Estimated by a model fitted to DFT

{"compound": "film of orthorhombic MoGe2(100) on tetragonal In(101)", "method": "surrogate r²SCAN+rVV10", "ideal work of separation [J/m^2]": 1.74}
{"compound": "film of orthorhombic TiSi(001) on rhombohedral Sr2NI(10-14)", "method": "surrogate r²SCAN+rVV10", "remark": "this method failed a lab check: work of separation", "ideal work of separation [J/m^2]": 0.93}
{"compound": "film of orthorhombic Ti3B4(001) on trigonal Sm2O2S(0001)", "method": "surrogate r²SCAN+rVV10", "remark": "this method failed a lab check: work of separation", "ideal work of separation [J/m^2]": 2.22}
{"compound": "C2 Ni5Ge3(100) on F-43m YNiSb(110)", "method": "surrogate r²SCAN+rVV10", "remark": "this method failed a lab check: work of separation", "ideal work of separation [J/m^2]": 2.6}
{"compound": "Fd-3m YPt2(110) on P6/mmm YGa2(10-11)", "method": "surrogate r²SCAN+rVV10", "ideal work of separation [J/m^2]": 2.86}
{"compound": "film of orthorhombic MoP2(010) on orthorhombic Ag3Sn(001)", "method": "surrogate r²SCAN+rVV10", "ideal work of separation [J/m^2]": 1.37}
{"compound": "film of hexagonal Li3As(10-10) on tetragonal Bi2O2Se(101)", "method": "surrogate r²SCAN+rVV10", "ideal work of separation [J/m^2]": 0.87}
{"compound": "film of tetragonal W5Si3(100) on HfO2(001) [Pbca]", "method": "surrogate r²SCAN+rVV10", "remark": "this method failed a lab check: work of separation", "ideal work of separation [J/m^2]": 1.69}
{"compound": "film of trigonal CuScS2(11-20) on tetragonal ZnIn2Te4(001)", "method": "surrogate r²SCAN+rVV10", "ideal work of separation [J/m^2]": 1.04}
{"compound": "P6/mmm ScB2(11-20) on Fm-3m RbI(100)", "method": "surrogate r²SCAN+rVV10", "remark": "this method failed a lab check: work of separation", "ideal work of separation [J/m^2]": 0.45}
{"compound": "film of cubic Co(111) on hexagonal Nb5N6(0001)", "method": "surrogate r²SCAN+rVV10", "ideal work of separation [J/m^2]": 2.54}
{"compound": "I4/mmm La2BiO2(101) on R-3m RbDyS2(0001)", "method": "surrogate r²SCAN+rVV10", "remark": "this method failed a lab check: work of separation", "ideal work of separation [J/m^2]": 0.64}
{"compound": "interface between Be(0001) and polar orthorhombic hafnia-structured HfO2(100)", "method": "surrogate r²SCAN+rVV10", "remark": "this method failed a lab check: a work of adhesion's change between two substrates", "ideal work of separation [J/m^2]": 1.17}
{"compound": "film of tetragonal TiSb2(110) on tetragonal FePd(001)", "method": "surrogate r²SCAN+rVV10", "ideal work of separation [J/m^2]": 3.32}
{"compound": "film of cubic NdPt2(111) on trigonal GeO2(10-10)", "method": "surrogate r²SCAN+rVV10", "remark": "this method failed a lab check: work of separation", "ideal work of separation [J/m^2]": 3.76}
{"compound": "Im-3m Nb(110) on Cmcm InVO4(010)", "method": "surrogate r²SCAN+rVV10", "remark": "this method failed a lab check: work of separation", "ideal work of separation [J/m^2]": 2.91}
{"compound": "film of orthorhombic W2C(010) on hexagonal CrSb(10-10)", "method": "surrogate r²SCAN+rVV10", "ideal work of separation [J/m^2]": 2.96}
{"compound": "film of orthorhombic Ni3B(010) on trigonal Ba5Ta4O15(0001)", "method": "surrogate r²SCAN+rVV10", "remark": "this method failed a lab check: work of separation", "ideal work of separation [J/m^2]": 1.21}
{"compound": "film of orthorhombic Zn2PN3(100) on tetragonal BaCu2O2(100)", "method": "surrogate r²SCAN+rVV10", "ideal work of separation [J/m^2]": 1.62}
{"compound": "film of monoclinic Nb2Se3(10-1) on monoclinic Cu6Sn5(100)", "method": "surrogate r²SCAN+rVV10", "ideal work of separation [J/m^2]": 0.81}
{"compound": "film of cubic AuZn(110) on cubic ZnTe(110)", "method": "surrogate r²SCAN+rVV10", "remark": "this method failed a lab check: work of separation", "ideal work of separation [J/m^2]": 0.78}
{"compound": "film of hexagonal Tc(10-10) on trigonal GaPO4(10-10)", "method": "surrogate r²SCAN+rVV10", "remark": "this method failed a lab check: work of separation", "ideal work of separation [J/m^2]": 1.4}
{"compound": "film of monoclinic NbAs2(20-1) on tetragonal Ti5Si4(101)", "method": "surrogate r²SCAN+rVV10", "ideal work of separation [J/m^2]": 2.78}
{"compound": "film of cubic LaCd(110) on orthorhombic SiS2(100)", "method": "surrogate r²SCAN+rVV10", "remark": "this method failed a lab check: work of separation", "ideal work of separation [J/m^2]": 0.43}